{"formula": "BeSeO3", "sg": "Pnma, #62", "xc": "ML-r²SCAN+U and HSE06", "static permittivity": 8.4}
{"formula": "CdIn4As4Te (11-20) surface", "sg": "R3m, #160", "case": "from the bulk band edges", "xc": "ML-hybrid DFT (HSE06)", "ionization energy [eV]": 5.19}
{"formula": "intermetallic CoRh5Ir4", "sg": "P4/mmm, #123", "xc": "ML-DFT (r2SCAN)", "plasma frequency [eV]": 6.77}
{"formula": "amorphous 56.8SiO2·29.5ZnO·8.5Al2O3·5.1Ga2O3", "xc": "ML-DFT (r2SCAN)", "remark": "a learned potential made the glass", "static dielectric constant": 6.66}
{"formula": "Lu2Zr3B48", "sg": "P-6m2", "xc": "ML-r²SCAN+D4", "shear modulus [GPa]": 181}
{"formula": "amorphous Fe76Mn24 at 2.551 g/cm³", "xc": "ML-r²SCAN+rVV10", "remark": "a learned potential made the glass", "Young's modulus [GPa]": 188}
{"formula": "lanthanum copper germanide (La3Cu4Ge4)", "sg": "C2/m, #12", "xc": "ML-DFT (r2SCAN)", "phonon-limited resistivity at 300 K [μΩ cm]": 49}
{"formula": "TiB2O4", "sg": "P21/c", "case": "(001) surface", "xc": "ML-DFT (r2SCAN)", "ionization energy [eV]": 4.31}